Values estimated by a neural network (not calculations)

ML-r2SCAN+D3 predicts that glassy Ge₄₈Se₄₅Si₇ (remark: a learned potential made the glass) has an estimated gap without tail states of 1.4 eV.
ML-r2SCAN+rVV10 gives glassy As₄S₉₆ (remark: a learned potential made the glass) a Young's modulus of 11 GPa.
ML-r²SCAN predicts that CaCr₂Se₄ (space group P2/m, No. 10) (remark: without LO-TO splitting) has a top optical phonon of 281 cm-1.
ML-r²SCAN predicts that Sr11ZnV24O72 (space group Pm) (temperature: 300) has a mean lattice thermal conductivity with one isotope of each element at 300 K by the Boltzmann equation in r2SCAN of 1.3 W/(m K).